According to ML-r2SCAN+rVV10, a neutral missing Sr atom (v_Sr) in SrMg2P2 (P-3m1, trigonal) (Sr-rich conditions) has a formation energy of 5.91 eV. At the ML-r2SCAN meta-GGA level, a neutral missing O atom (v_O) in Cs3NdMo3O12 (Pnma, orthorhombic) (O-rich conditions) shows a formation energy of 4.76 eV. At the ML-r2SCAN meta-GGA level, a neutral missing Zr atom (v_Zr) in Zr3TiGe4O12 (Pm, monoclinic) (Zr-rich conditions) shows a formation energy of 10.97 eV. At the ML-r2SCAN+U level, a neutral missing Si atom (v_Si) in Ca3Si2O6 (R-3c, rhombohedral) (Si-rich conditions) shows a formation energy of 5.33 eV. At the ML-r2SCAN meta-GGA level, a neutral Ag vacancy in Ag2HgSe2 (P21/c) (Ag-rich) shows a formation energy of 0.69 eV. At the ML-r2SCAN meta-GGA level, a neutral Cs vacancy in Cs3PbCd2F9 (P-3m1) (Cs-rich) shows a formation energy of 5.35 eV. At the ML-r2SCAN meta-GGA level, a neutral N vacancy in Hf2Ti6CrN9 (R3m) (N-rich) shows a formation energy of 1.61 eV. At the ML-r2SCAN+U level, a neutral missing Mn atom (v_Mn) in Mn3TeO6 (R-3, rhombohedral) (Mn-rich conditions) shows a formation energy of 4.23 eV. At the ML-r2SCAN+rVV10 level, a neutral missing Se atom (v_Se) in Ra3CdSe4 (I4/mmm, tetragonal) (Se-rich conditions) shows a formation energy of 2.98 eV. According to ML-r2SCAN meta-GGA, a neutral missing Ta atom (v_Ta) in Ta7B4Na4 (Cm, monoclinic) (Ta-rich conditions) has a formation energy of 2.88 eV. At the ML-r2SCAN meta-GGA level, a neutral missing O atom (v_O) in Gd16Ir4In4O (F-43m, cubic) (O-rich conditions) shows a formation energy of 5.97 eV. At the ML-r2SCAN+rVV10 level, a neutral O vacancy in Ca2AgO3 (P-1) (O-rich) shows a formation energy of 1.96 eV.